{"compound": "In2Ga7SiN", "space_group": "Fmm2", "method": "ML-r²SCAN", "heat of formation [eV per atom]": -0.01}
{"compound": "ScRhCr3", "space_group": "Cmcm, #63", "method": "ML-r²SCAN", "heat of formation [eV per atom]": -0.14}